According to ML-r2SCAN meta-GGA, Ce₃Ge₄Li₄ in #71 has a lowest bare plasma energy over all polarisations of 0.96 eV.
At the ML-r²SCAN+rVV10 level, a bismuth (011̄2)/Sr₃As₄ (010) junction shows a minimum atom–atom distance between film and substrate of 2.91 Å.
At the ML-r2SCAN meta-GGA level, the (001) surface of Ca2La2O5 in P21/c shows a position of filled surface states above the valence band edge of 0.208 eV.
According to ML-r2SCAN meta-GGA, Al3Cu4Ga2 in C2/m has an interband part of Im ε(ω) at a photon energy of 0.5 eV of 70.